These calculated values have been blurred a little, so none is exact.

The approximate r²SCAN work of separation W_sep without relaxation for Nb3Mg on an a-Al2O3 substrate (remark: a learned potential made the glass) is 2.08 J/m2.
For a Hf vacancy defect in zircon-type hafnium orthosilicate, the approximate HSE06 metastable trap depth E_c − E_t (-/2-) is about 5.52 eV.
Going by approximate HSE06, the binding energy of the complex (isolated defects minus complex) for neutral defects for a complex of Na replacing Zn and an interstitial H atom in zinc blende ZnS should be 3.8 eV.
For Pb in place of Ge or Si at the interface of Si0.75Ge0.25 on Si(110) (0.6×10¹⁴ per cm²) (remark: the alloy is an ordered stand-in), approximate r²SCAN gives the dopant segregation energy (interface minus Si bulk) as 0.0 eV.
If approximate HSE06 is used for a complex of Si replacing Hf and an interstitial Cu atom in monoclinic hafnium dioxide (#14), the resulting binding energy of the complex (isolated defects minus complex) for neutral defects is about 1.93 eV.
The approximate HSE06 number for the trap depth E_c − E_t (-/2-) of a complex of Be replacing Al and Be replacing Al in wurtzite aluminium nitride (#186) is about 3.62 eV.
For the conduction band lineup (MgO measured from SnS) of SnS (100) with a MgO (100) overlayer, approximate r2SCAN+rVV10 with HSE06 band edges yields about 3.5 eV.
In this work, the E_m along [0 0 1] for Zn_i diffusion in α-quartz silicon dioxide (charge state +2) at the approximate HSE06 level is 0.38 eV.
For the work per unit area to separate the interface into two free surfaces for I-42d CdGeAs2(100) on Fd-3m Si(110), the approximate r2SCAN+rVV10 value is about 1.72 J/m2.
With the approximate r2SCAN+rVV10 with HSE06 band edges functional, the conduction band lineup (Rb2P3 measured from SrMg2As2) for Fmmm Rb2P3(011) on P-3m1 SrMg2As2(10-11) works out to about 0.26 eV.
Approximate HSE06 | a complex of F replacing O and Nb replacing Hf in monoclinic hafnium dioxide (remark: some electrons of F_O–Nb_Hf(-3) may be the host's own) | trap level E_t − E_v (0/3-) | 5.3 eV
Next is Sc on Si's site next to interstitial O in 4H-SiC (P63mc), where approximate HSE06 puts the binding energy of the complex (isolated defects minus complex) for Fermi level at the valence band maximum at 1.05 eV.
Approximate HSE06 + SOC predicts the electron Schottky barrier shift Δφ_Bn for Se for Ge in plane 3 (site 5, with 2 Ge and 2 Si as neighbours) at a contact of amorphous Ti0.50(Si,Ge)0.50 on Si0.5Ge0.5, wide sample 7 to be about -0.4 eV.
The approximate HSE06 + SOC conduction band lineup (Zn0.5Cd0.125Mg0.375Se measured from GaP0.3125Sb0.6875) for the interface of GaP1−xSbx (x = 0.6875) with Zn0.5Cd0.125Mg0.375Se, strained to InP (110) (remark: this method failed a lab check: barrier for electrons) is -0.36 eV.
